formula  symmetry  system  functional  remark  E(+/0) - E$_{VBM}$ [eV]
ZnP2  P43212  C on P's site  ML-DD-RSH-CAM  further charges may be stable  0.3
zinc orthostannate  Imma, no. 74  F-on-O substitution  ML-r2SCAN with HSE06 band edges  further charges may be stable  2.8
orthorhombic Ru$_2$Ge$_3$  -  Ni-on-Ge substitution  ML-r2SCAN with HSE06 band edges  further charges may be stable  0.1
cadmium(II) oxide  P6$_3$mc, no. 186  H-on-O substitution  ML-r2SCAN with HSE06 band edges  further charges may be stable  1.0
calcium bromide  Pnma, no. 62  La-on-Ca substitution  ML-r2SCAN with HSE06 band edges  further charges may be stable  4.8
ZnTe  F-43m  I on Te's site  ML-r2SCAN+rVV10 with HSE06 band edges  further charges may be stable  2.3
ordered Sn$_{0.25}$Ge$_{0.5}$Si$_{0.25}$  I$\bar{4}$2d, no. 122  Sn on the Ge site  ML-r2SCAN with HSE06 band edges  further charges may be stable  0.0
beryllium sulphide  F$\bar{4}$3m, no. 216  Rh-on-Be substitution  ML-r2SCAN with HSE06 band edges  further charges may be stable  1.2
tricalcium tungstate  R$\bar{3}$, no. 148  Nd-on-Ca substitution  ML-r2SCAN with HSE06 band edges  further charges may be stable; 4f levels left out  3.9
tin(IV) selenide  P2$_1$/c, no. 14  Sb-on-Sn substitution  ML-r2SCAN+rVV10 with HSE06 band edges  further charges may be stable  1.1
ordered In$_{0.5}$Sc$_{0.5}$N  I$\bar{4}$2d, no. 122  native Sc interstitial  ML-DFT-HSE06  further charges may be stable  2.5
Ce$_3$Na$_3$Sb$_4$  I$\bar{4}$3d, no. 220  La-on-Na substitution  ML-DFT-HSE06  further charges may be stable  1.1
LiBSi$_2$O$_6$  C2/c, no. 15  B on the Si site  ML-DFT-HSE06  further charges may be stable  0.6
cadmium germanium arsenide  I$\bar{4}$2d, no. 122  interstitial H  ML-r2SCAN+rVV10 with HSE06 band edges  further charges may be stable  0.5
SrSi2O5  Cmce  Dy on Sr's site  ML-DFT-HSE06  further charges may be stable; 4f levels left out  5.8
Mg$_3$NiTi$_4$O$_{12}$  R$\bar{3}$, no. 148  Fe-on-Ni substitution  ML-r2SCAN with HSE06 band edges  further charges may be stable  3.2
potassium aurate  I4/m, no. 87  native K interstitial  ML-DFT-HSE06  further charges may be stable  2.6
InS  R3m  Cl on S's site  ML-DFT-HSE06  further charges may be stable  1.5
Sr$_3$Nb$_2$Hg$_4$WO$_{15}$  P3, no. 143  native Hg interstitial  ML-DFT-HSE06  further charges may be stable  2.6
ordered Cd$_{0.5}$Hg$_{0.5}$S  Pna2$_1$, no. 33  native S interstitial  ML-r2SCAN with HSE06 band edges  further charges may be stable  0.6
Cu2ZnSiTe4  I-42m  Al on Cu's site  ML-r2SCAN+rVV10 with HSE06 band edges  further charges may be stable  0.9
CsNaTe  P4/nmm, no. 129  O-on-Te substitution  ML-DFT-HSE06  further charges may be stable  0.6
Cu2Ga2SeTe3  C2  Cr on Cu's site  ML-DFT-HSE06  further charges may be stable  0.3